The following values are all machine-learning estimates of the named functional's results, rather than calculations or measurements. Some random noise has been added.

This section concerns nickel at an interstitial site at the interface between Hf2Au (relaxed from COD 1510176) and silicon(110) (remark: an idealized interface), whose segregation energy (best interface site versus semiconductor bulk, negative values favour pile-up) in surrogate DFT (r2SCAN) is about -2.0 eV.
If surrogate DFT (r2SCAN) is used for aluminum at an interstitial site at the interface of silicon(100) with an overlayer of Ti2In5 (remark: an idealized interface), the resulting bulk-to-interface segregation energy is -2.9 eV.
System: an extra palladium atom between lattice sites in the interfacial region of Rh2Ge/silicon(100) (remark: an idealized interface); functional: surrogate DFT (r2SCAN); energy of segregation (dopant at the optimal interface site minus dopant in the semiconductor): about -1.77 eV.
The table lists the surrogate DFT (r2SCAN) solute segregation energy (energy with the dopant at its preferred interface site less that with it in the semiconductor) for a single chromium interstitial at the silicon(100) face beneath a layer of YGe (remark: an idealized interface) as -1.3 eV.
The entry for germanium substituting for Si at the interface between PtIn2 (relaxed from COD 9009697) and silicon(100) (remark: an idealized interface) records the surrogate DFT (r2SCAN) segregation energy (final minus initial energy as the dopant leaves the semiconductor interior for the best interface site) as -0.07 eV.
Method: surrogate DFT (r2SCAN); property: interfacial segregation energy; structure: Zr5Si3 on silicon(111) with an extra sulfur atom between lattice sites at the interface (remark: an idealized interface); value: -5.7 eV.
In the surrogate DFT (r2SCAN) description of an interstitial sulfur atom placed at the a-La0.6Al0.4O1.5-on-germanium(100) interface (remark: an idealized interface; a learned potential made the glass), the segregation energy (dopant energy at the best interface site minus that inside the semiconductor) is -2.36 eV.
Q: What is the surrogate DFT (r2SCAN) segregation energy per dopant atom for the cobalt interstitial at the boundary between silicon(100) and a film of a-Zr0.6Tm0.4O1.54N0.17 (remark: an idealized interface; a learned potential made the glass)? A: about -2.20 eV.
If surrogate DFT (r2SCAN) is used for copper at an interstitial site at the interface of zirconium monogermanide on germanium(100) (remark: an idealized interface), the resulting best-site segregation energy is -1.80 eV.
If surrogate DFT (r2SCAN) is used for a substitutional boron atom at an interface site in the a-SiO2/SiGe3(001) stack (remark: an idealized interface; a learned potential made the glass), the resulting segregation energy (negative when the best interface site is more stable than a site inside the semiconductor) is about -0.7 eV.
Surrogate DFT (r2SCAN) segregation energy (final minus initial energy as the dopant leaves the semiconductor interior for the best interface site) for tin on germanium(111) with tin occupying one Ge site at the interface (remark: an idealized interface): about -0.1 eV.
Entry for the sulfur interstitial where Hf2Ga3 (relaxed from COD 1522706) meets silicon(110) (remark: an idealized interface): surrogate DFT (r2SCAN) interface segregation energy (lowest-energy interface site minus semiconductor bulk site) = -3.27 eV.
Within the surrogate DFT (r2SCAN) approximation, the interface segregation energy for the Mg_Si substitutional defect in the interfacial region of chromium (bcc)/SiGe(100) (remark: an idealized interface) takes the value -1.6 eV.
